Output of a DFT surrogate for materials that may not exist (not simulated directly):

Q: What does ML-r²SCAN with HSE06 band edges give for the H-terminated diamond(100)–RuB2 interface (remark: this method failed a lab check)?
A: The Schottky barrier to the conduction band is 4.78 eV.

Q: What does ML-r²SCAN with HSE06 band edges give for RhTe2 on 6H-SiC(0001) (remark: this method failed a lab check)?
A: The Schottky barrier to the conduction band is 0.93 eV.

Task: estimate the ML-r²SCAN with HSE06 band edges result for the GaSb(100)–ScAu interface (remark: this method failed a lab check).
Answer: Schottky barrier to the conduction band 0.18 eV

Q: What does ML-r²SCAN with HSE06 band edges give for VNi3 on AlGaN2(000-1) (remark: this method failed a lab check)?
A: The Schottky barrier to the conduction band is 2.01 eV.

Q: What does ML-r²SCAN with HSE06 band edges give for the 4H-SiC(000-1)–TiS interface (remark: this method failed a lab check)?
A: The Schottky barrier to the conduction band is 0.97 eV.

Q: What does ML-r²SCAN with HSE06 band edges give for the F-terminated diamond(110)–ZrAg interface (remark: this method failed a lab check)?
A: The Schottky barrier to the conduction band is 0.73 eV.

Task: estimate the ML-r²SCAN with HSE06 band edges result for IrTe2 on Si(111), with segregated Te (remark: this method failed a lab check).
Answer: Schottky barrier to the conduction band 0.37 eV

Task: estimate the ML-r²SCAN with HSE06 band edges result for the InGaAs2(110)–V3Ge interface (remark: this method failed a lab check).
Answer: Schottky barrier to the conduction band -0.10 eV

Task: estimate the ML-r²SCAN with HSE06 band edges result for the α-Ga2O3(11-20)–LaSn3 interface (remark: this method failed a lab check).
Answer: Schottky barrier to the conduction band 0.75 eV

Q: What does ML-r²SCAN with HSE06 band edges give for the AlGaN2(0001)–MoP interface (remark: this method failed a lab check)?
A: The Schottky barrier to the conduction band is 1.82 eV.

Q: What does ML-r²SCAN with HSE06 band edges give for the Si(100)–TiNi interface (remark: this method failed a lab check)?
A: The Schottky barrier to the conduction band is 0.35 eV.

Q: What does ML-r²SCAN with HSE06 band edges give for the H-terminated diamond(110)–YIr interface (remark: this method failed a lab check)?
A: The Schottky barrier to the conduction band is 4.09 eV.

Task: estimate the ML-r²SCAN with HSE06 band edges result for MgLa on AlN(0001) (remark: this method failed a lab check).
Answer: Schottky barrier to the conduction band 2.50 eV

Task: estimate the ML-r²SCAN with HSE06 band edges result for the β-Ga2O3(010)–Pd2B interface (remark: this method failed a lab check).
Answer: Schottky barrier to the conduction band 0.63 eV

Task: estimate the ML-r²SCAN with HSE06 band edges result for the Ge(100)–ReO3 interface (remark: this method failed a lab check).
Answer: Schottky barrier to the conduction band 0.54 eV

Q: What does ML-r²SCAN with HSE06 band edges give for the Si(100)–Y2C interface, with Sc segregated at the interface (remark: this method failed a lab check)?
A: The Schottky barrier to the conduction band is 0.15 eV.

Q: What does ML-r²SCAN with HSE06 band edges give for the Ge(100)–TiB interface (remark: this method failed a lab check)?
A: The Schottky barrier to the conduction band is 0.51 eV.

Task: estimate the ML-r²SCAN with HSE06 band edges result for the 6H-SiC(0001)–Zr2Pd interface (remark: this method failed a lab check).
Answer: Schottky barrier to the conduction band 0.87 eV

Q: What does ML-r²SCAN with HSE06 band edges give for the c-BN(001)–VB interface (remark: this method failed a lab check)?
A: The Schottky barrier to the conduction band is 2.94 eV.

Task: estimate the ML-r²SCAN with HSE06 band edges result for the H-terminated diamond(110)–Eu interface (remark: this method failed a lab check).
Answer: Schottky barrier to the conduction band 3.79 eV

Task: estimate the ML-r²SCAN with HSE06 band edges result for the CdSe(000-1)–Ti2Cu3 interface (remark: this method failed a lab check).
Answer: Schottky barrier to the conduction band 0.06 eV

Task: estimate the ML-r²SCAN with HSE06 band edges result for the Si(100)–ZrFe2 interface, with F segregated at the interface (remark: this method failed a lab check).
Answer: Schottky barrier to the conduction band 0.39 eV

Q: What does ML-r²SCAN with HSE06 band edges give for the 4H-SiC(000-1)–Y3Si5 interface (remark: this method failed a lab check)?
A: The Schottky barrier to the conduction band is 2.08 eV.

Q: What does ML-r²SCAN with HSE06 band edges give for the ZnO(000-1)–YRh interface (remark: this method failed a lab check)?
A: The Schottky barrier to the conduction band is 0.01 eV.

Task: estimate the ML-r²SCAN with HSE06 band edges result for the SiGe(100)–Nb3Pt interface (remark: this method failed a lab check).
Answer: Schottky barrier to the conduction band 0.57 eV

Task: estimate the ML-r²SCAN with HSE06 band edges result for the AlN(0001)–Hf3Si2 interface (remark: this method failed a lab check).
Answer: Schottky barrier to the conduction band 2.11 eV

Q: What does ML-r²SCAN with HSE06 band edges give for the 4H-SiC(0001)–TaB2 interface (remark: this method failed a lab check)?
A: The Schottky barrier to the conduction band is 0.29 eV.

Q: What does ML-r²SCAN with HSE06 band edges give for the ZnO(0001)–LaPd5 interface (remark: this method failed a lab check)?
A: The Schottky barrier to the conduction band is -0.60 eV.

Task: estimate the ML-r²SCAN with HSE06 band edges result for the O-terminated diamond(110)–TiAl2 interface (remark: this method failed a lab check).
Answer: Schottky barrier to the conduction band 3.11 eV

Task: estimate the ML-r²SCAN with HSE06 band edges result for the CdZnTe2(001)–ErSi interface (remark: this method failed a lab check; 4f levels left out).
Answer: Schottky barrier to the conduction band 0.49 eV

Q: What does ML-r²SCAN with HSE06 band edges give for the Ge(111)–NbN interface (remark: this method failed a lab check)?
A: The Schottky barrier to the conduction band is 0.68 eV.

Task: estimate the ML-r²SCAN with HSE06 band edges result for the ZnO(0001)–Ca5Sb3 interface (remark: this method failed a lab check).
Answer: Schottky barrier to the conduction band -0.50 eV